Task: estimate the ML-r²SCAN result for W$_2$TaC [P6$_3$/mmc].
Answer: isochoric specific heat capacity (298 K) 0.15 J g⁻¹ K⁻¹

Task: estimate the ML-r²SCAN+U shifted to the HSE06 gap result for YMnF$_7$ [P2$_1$/c].
Answer: direct optical absorption coefficient α at λ = 589 nm 0 per μm

Task: estimate the ML-r²SCAN+rVV10 result for C$_8$H$_8$O$_2$ [P$\bar{1}$].
Answer: valence-band separation E$_{v1}$ − E$_{v2}$ 0.06 eV

Q: What does ML-r²SCAN give for Ru$_3$AsP$_4$ [P6$_3$mc]?
A: The ρ$_{calc}$ is 7.0 g/cc.

Task: estimate the ML-r²SCAN result for Hf$_4$AlN$_2$Se [P$\bar{3}$].
Answer: atomisation energy per atom including spin-orbit effects 6.3 eV/atom

Q: What does ML-r²SCAN give for Lu$_6$Si$_4$O$_{17}$ [P2/c]?
A: The vibrational Helmholtz energy A$_{vib}$ at 100 K is 77 meV per atom.

Q: What does ML-r²SCAN+rVV10 with HSE06 band edges give for P4/mmm FePt(001) on Pbca HfO2(010) (remark: this method failed a lab check)?
A: The p-type Schottky barrier is 4.5 eV.

Task: estimate the ML-r²SCAN result for La$_3$AuHfS$_7$ [P6$_3$].
Answer: polaron effective mass m*$_p$ (electron) 1.7 m₀

Q: What does ML-HSE06 + spin-orbit coupling give for the Al$_{0.25}$Ga$_{0.75}$Sb–AlAs$_{0.1875}$Sb$_{0.8125}$ heterointerface, (001) orientation, at the in-plane lattice constant of InAs?
A: The predicted band gap of AlAs$_{0.1875}$Sb$_{0.8125}$ is 1.5 eV.

Q: What does ML-HSE06 + spin-orbit coupling give for the Zn$_{0.5625}$Mg$_{0.4375}$Se$_{0.9375}$Te$_{0.0625}$–In$_{0.875}$Al$_{0.125}$As$_{0.1875}$P$_{0.8125}$ heterointerface, (110) orientation, at the in-plane lattice constant of InP?
A: The predicted band gap of Zn$_{0.5625}$Mg$_{0.4375}$Se$_{0.9375}$Te$_{0.0625}$ is 2.4 eV.

Task: estimate the ML-r²SCAN + spin-orbit coupling result for CrW2TeO12 [P1].
Answer: bandgap (r2SCAN, SOC included) 1.9 eV

Task: estimate the ML-r²SCAN result for ordered HoGe₀.₅Si₀.₅ [Amm2].
Answer: fraction of daylight transmitted by a 10-nm-thick film 31 %

Task: estimate the ML-r²SCAN shifted to the HSE06 gap + spin-orbit coupling result for HgBi$_2$Se$_2$S$_2$ [P1].
Answer: 589 nm birefringence 0.6

Task: estimate the ML-HSE06 + spin-orbit coupling result for the GaAs–In$_{0.625}$Ga$_{0.375}$As heterointerface, (001) orientation, at the in-plane lattice constant of GaAs.
Answer: predicted band gap of In$_{0.625}$Ga$_{0.375}$As 0.59 eV

Q: What does ML-r²SCAN give for lithium indium tungstate (LiInW$_2$O$_8$) [P$\bar{3}$m1]?
A: The E$_{CB2}$ − E$_{CB1}$ is 0.0 eV.

Q: What does ML-r²SCAN give for TiRh$_5$In$_4$ [P4/mmm]?
A: The average elastic wave velocity v$_m$ is 2.7 km/s.

Task: estimate the ML-r²SCAN result for CaAgIn$_6$ [P4/mmm].
Answer: spectral extent of optical hyperbolicity 0.00 eV

Q: What does ML-r²SCAN+rVV10 give for Cs$_7$GeTe$_8$ [R32]?
A: The effective mass of holes in the a–b plane is 9 m₀.

Task: estimate the ML-r²SCAN result for Al$_2$In$_2$Ga$_2$BiBO$_{12}$ [C2/c].
Answer: conduction-band density-of-states effective mass 0.7 m₀

Q: What does ML-r²SCAN+U give for As5Fe2O12 [C2/m]?
A: The vibrational Helmholtz energy A$_{vib}$ at 50 K is 68 meV per atom.

Task: estimate the ML-r²SCAN result for NpSc$_2$ [Fd$\bar{3}$m].
Answer: imaginary part of the interband dielectric function at 5 eV 5.8

Task: estimate the ML-r²SCAN+D4 result for Ag$_2$Sb$_3$As$_3$O$_{16}$ [P2$_1$/m].
Answer: predicted minimum direct band gap 0.8 eV

Task: estimate the ML-r²SCAN result for Ti3AuAl2 [P4/mmm].
Answer: elastic tensor component C$_{11}$ 212 GPa

Q: What does ML-r²SCAN give for Sr$_2$MgAg$_4$Sn$_3$ [P$\bar{4}$m2]?
A: The bare conduction-electron plasma energy E$_p$ is 4.6 eV.

Q: What does ML-r²SCAN give for LaAu$_4$AlGa$_2$ [R$\bar{3}$m]?
A: The min. plasma freq. is 3.2 eV.

Q: What does ML-r²SCAN give for LaRuZn [P$\bar{6}$2m]?
A: The imaginary part of the interband dielectric function at 0.75 eV is 59.

Q: What does ML-r²SCAN+U give for VCuCr$_2$O$_4$ [P$\bar{6}$m2]?
A: The highest spin moment in any atom-centred sphere is 2.5 μB.

Task: estimate the ML-r²SCAN result for Na$_2$PdH$_4$ [I4/mmm] (at a temperature of 300 K).
Answer: heat-capacity-weighted phonon–phonon linewidth in per cent of frequency 5.6

Q: What does ML-r²SCAN+rVV10 give for a Sb (0001)/TaC (001) (rock salt type) stack (remark: this method failed a lab check)?
A: The Young contact angle θ$_Y$ is 0 degrees.

Q: What does ML-r²SCAN+rVV10 give for MnSn$_2$(CN)$_6$ [P$\bar{3}$]?
A: The E$_{CB2}$ − E$_{CB1}$ is 0.3 eV.

Q: What does ML-r²SCAN shifted to the HSE06 gap give for Rb$_3$CrF$_8$ [I$\bar{4}$2m]?
A: The E$_{onset}$ (direct absorption, α = 10/μm) is 4.3 eV.

Q: What does ML-r²SCAN give for CaAg$_4$Al [Cmmm]?
A: The small-sphere absorption in water over the 400–700 nm range is 37 μm²/μm³.